# Machine-learning estimates for materials that may not exist (not calculations)

According to an ML model of a dielectric-dependent hybrid with spin–orbit coupling, a β-AlGaO₃/β-AlIn₀.₂₅Ga₀.₇₅O₃ heterostructure (substrate: β-Ga₂O₃(2̄01)) (remark: this method failed a lab check) has a barrier height for electrons going from the first layer to the second layer of -0.18 eV. According to ML-HSE06 with spin–orbit coupling, an In₀.₃₇₅Ga₀.₆₂₅As/Al₀.₃₁₂₅Ga₀.₆₈₇₅As₀.₈₇₅P₀.₁₂₅ heterostructure (substrate: In₀.₁₂₅Al₀.₈₇₅Sb(001)) (remark: this method failed a lab check) has a barrier height for electrons going from the first layer to the second layer of 0.41 eV. At the ML-DFT-r2SCAN level, LaPdSbO₆ (space group P312) shows a K0 of 145 GPa. At the ML-r2SCAN+rVV10 with HSE06 band edges level, Sb on Te's site in Mg3HgTe4 (space group P-43m) (in the growth that favours it most) (remark: further charges may be stable) shows a formation energy ΔEf with the Fermi level at the center of the bandgap of 1.64 eV. At the ML-r2SCAN+U level, a neutral copper vacancy (Vac_Cu) in Cu₃NiO(VO₄)₂ (space group P2₁/c) (Cu-rich) shows an E_f of 3.07 eV. According to ML-r2SCAN+U, LiNiVO₄ (space group P4mm) (remark: without LO-TO splitting) has a highest Γ-point phonon frequency of 889 1/cm. According to ML-DFT-r2SCAN, ScRuGe(101) (space group Pnma) has a work function of 3.63 eV. According to ML-r2SCAN+rVV10, C₁₆H₁₆O₂S (space group P1̄) has a me* of 6.6 m0.